Predictions of a model fitted to DFT for materials that may not exist (not calculations).

We ran ML-r²SCAN+U on SrIrNiF6 (P2_1/c) (remark: without LO-TO splitting) and found that its ω_max(Γ) is 540 cm^-1. When Ca3AlN3 (P6_3/m) is calculated with ML-r²SCAN (remark: without LO-TO splitting), the ω_max(Γ) is 723 cm^-1. We ran ML-r²SCAN+D4 on C2H8BrN (C2/c) (remark: without LO-TO splitting) and found that its ω_max(Γ) is 3532 cm^-1. When Ag6Zn8O11 (P-1) is calculated with ML-r²SCAN (remark: without LO-TO splitting), the ω_max(Γ) is 635 cm^-1. When RaMg7H8O8F8 (P-1) is calculated with ML-r²SCAN (remark: without LO-TO splitting), the ω_max(Γ) is 3775 cm^-1. When RbCa23BiZr3O32 (Cm) is calculated with ML-r²SCAN (remark: without LO-TO splitting), the ω_max(Γ) is 598 cm^-1. When Li2HgGeO4 (Ima2) is calculated with ML-r²SCAN+U (remark: without LO-TO splitting), the ω_max(Γ) is 756 cm^-1. When In2GeO2 (P2_1/m) is calculated with ML-r²SCAN (remark: without LO-TO splitting), the ω_max(Γ) is 538 cm^-1. We ran ML-r²SCAN on InGa3Sb4 (P-43m) (remark: without LO-TO splitting) and found that its ω_max(Γ) is 214 cm^-1. We ran ML-r²SCAN on Na3Y2TlAg6Se9 (P-31m) (remark: without LO-TO splitting) and found that its ω_max(Γ) is 206 cm^-1. When barium manganite (BaMnO3) (P-6m2) is calculated with ML-PBEsol+U (remark: without LO-TO splitting), the ω_max(Γ) is 679 cm^-1. We ran ML-r²SCAN on Na5Bi5Pd3O17 (P2_1) (remark: without LO-TO splitting) and found that its ω_max(Γ) is 630 cm^-1. When Li4NbGa7F24 (Pc) is calculated with ML-r²SCAN (remark: without LO-TO splitting), the ω_max(Γ) is 630 cm^-1. We ran ML-r²SCAN+rVV10 on C12H16N2O4 (P-1) (remark: without LO-TO splitting) and found that its ω_max(Γ) is 3269 cm^-1. When SrY3Sc3Te4S6 (R3m) is calculated with ML-r²SCAN+rVV10 (remark: without LO-TO splitting), the ω_max(Γ) is 352 cm^-1. We ran ML-r²SCAN on Tl2Pt(CN)4 (Pccn) (remark: without LO-TO splitting) and found that its ω_max(Γ) is 2223 cm^-1. When CsLaGeSe4 (P212121) is calculated with ML-r²SCAN+rVV10 (remark: without LO-TO splitting), the ω_max(Γ) is 300 cm^-1. We ran ML-r²SCAN on CaAl2Ge2O8 (P-3) (remark: without LO-TO splitting) and found that its ω_max(Γ) is 1013 cm^-1. When Al2SeO2 (P-3m1) is calculated with ML-r²SCAN+rVV10 (remark: without LO-TO splitting), the ω_max(Γ) is 766 cm^-1. We ran ML-r²SCAN+U on lanthanum titanium trioxide (LaTiO3) (P2_1/c) (remark: without LO-TO splitting) and found that its ω_max(Γ) is 653 cm^-1. When HfPtBi (F-43m) is calculated with ML-r²SCAN (remark: without LO-TO splitting), the ω_max(Γ) is 145 cm^-1. When SrCaMnS3 (Cmcm) is calculated with ML-r²SCAN (remark: without LO-TO splitting), the ω_max(Γ) is 334 cm^-1. We ran ML-r²SCAN on Li2B3O4N (I-4m2) (remark: without LO-TO splitting) and found that its ω_max(Γ) is 1205 cm^-1. We ran ML-r²SCAN+rVV10 on CaTe (Fm-3m) (remark: without LO-TO splitting) and found that its ω_max(Γ) is 163 cm^-1.